Machine-learning estimates, not calculations

Task: estimate the ML-predicted r2SCAN+rVV10 result for Immm Nb3B4(101) on Pnnm CuSe2(010).
Answer: work of separation (WoS) 3.1 J/m²

Q: What does ML-predicted r2SCAN+rVV10 give for a perovskite YScO₃(001)/orthorhombic BaSiN₂(010) stack?
A: The work of separation (WoS) is 0.55 J/m².

Task: estimate the ML-predicted r2SCAN+rVV10 result for a tetragonal Hf₃Si₂(100)/cubic SrO(100) stack (remark: this method failed a lab check: work of separation).
Answer: work of separation (WoS) 2.01 J/m²

Q: What does ML-predicted r2SCAN+rVV10 give for an AuCu3-type TmIn₃(110)/TiSi₂(001) [Cmcm] stack?
A: The work of separation (WoS) is 1.86 J/m².

Q: What does ML-predicted r2SCAN+rVV10 give for an A15 Cr₃Si(100)/α-Ga(001) stack?
A: The work of separation (WoS) is 3.14 J/m².

Task: estimate the ML-predicted r2SCAN+rVV10 result for an A15 Nb₃Au(110)/wurtzite-derived Zn₂PN₃(100) stack (remark: this method failed a lab check: work of separation).
Answer: work of separation (WoS) 2.89 J/m²

Q: What does ML-predicted r2SCAN+rVV10 give for I4/mmm In(001) on Pnna BiTaO4(110) (remark: this method failed a lab check: work of separation)?
A: The work of separation (WoS) is 0.79 J/m².

Task: estimate the ML-predicted r2SCAN+rVV10 result for a tetragonal CoSn₂(101)/rhombohedral RbLuSe₂(101̄4) stack (remark: this method failed a lab check: work of separation).
Answer: work of separation (WoS) 0.43 J/m²

Q: What does ML-predicted r2SCAN+rVV10 give for a tetragonal NbP(103)/MAX-phase Ti₂AlN(101̄0) stack?
A: The work of separation (WoS) is 2.09 J/m².

Q: What does ML-predicted r2SCAN+rVV10 give for P4/mbm V3B2(201) on P4/mmm MnGa(001)?
A: The work of separation (WoS) is 4.5 J/m².

Task: estimate the ML-predicted r2SCAN+rVV10 result for a tetragonal Ta₅Si₃(110)/trigonal TiTe₂(0001) stack.
Answer: work of separation (WoS) 1.82 J/m²

Q: What does ML-predicted r2SCAN+rVV10 give for a C15 NdMg₂(111)/rhombohedral ZnTiO₃(0001) stack (remark: this method failed a lab check: work of separation)?
A: The work of separation (WoS) is 2.27 J/m².

Task: estimate the ML-predicted r2SCAN+rVV10 result for a cubic SiC₂N₄(100)/trigonal SnSe₂(0001) stack.
Answer: work of separation (WoS) 0.19 J/m²

Task: estimate the ML-predicted r2SCAN+rVV10 result for a cubic V₃Ge(110)/cubic V₃Sb(110) stack.
Answer: work of separation (WoS) 6.53 J/m²

Task: estimate the ML-predicted r2SCAN+rVV10 result for a C49 ZrSi₂(010)/tetragonal Ba₃SiO₅(001) stack (remark: this method failed a lab check: work of separation).
Answer: work of separation (WoS) 1.33 J/m²

Q: What does ML-predicted r2SCAN+rVV10 give for a β-W(110)/cubic HfC(100) stack?
A: The work of separation (WoS) is 3.58 J/m².

Q: What does ML-predicted r2SCAN+rVV10 give for a cubic LaRh₂(111)/bcc Li(110) stack?
A: The work of separation (WoS) is 1.77 J/m².

Q: What does ML-predicted r2SCAN+rVV10 give for an orthorhombic Ru₅Si₃(010)/cubic YP(100) stack?
A: The work of separation (WoS) is 2.54 J/m².

Q: What does ML-predicted r2SCAN+rVV10 give for a CsCl-type SmRh(100)/hexagonal Pt₂Ge(101̄1) stack?
A: The work of separation (WoS) is 3.84 J/m².

Q: What does ML-predicted r2SCAN+rVV10 give for an orthorhombic CaAg(010)/fcc Au(100) stack?
A: The work of separation (WoS) is 2.32 J/m².

Q: What does ML-predicted r2SCAN+rVV10 give for a cubic YZn(110)/triclinic HfZrO₄(001) [baddeleyite (001)] stack (remark: this method failed a lab check: work of separation)?
A: The work of separation (WoS) is 2.06 J/m².

Task: estimate the ML-predicted r2SCAN+rVV10 result for I4/mmm Ca4Bi2O(001) on P63/mmc TlInS2(0001).
Answer: work of separation (WoS) 0.33 J/m²

Q: What does ML-predicted r2SCAN+rVV10 give for a hexagonal Sr(101̄1)/A-type Nd₂O₃(0001) stack (remark: this method failed a lab check: work of separation)?
A: The work of separation (WoS) is 0.78 J/m².

Task: estimate the ML-predicted r2SCAN+rVV10 result for a B2 TiRe(111)/orthorhombic AlGaN₂(100) [wurtzite (11-20)] stack (remark: this method failed a lab check: work of separation).
Answer: work of separation (WoS) 3.46 J/m²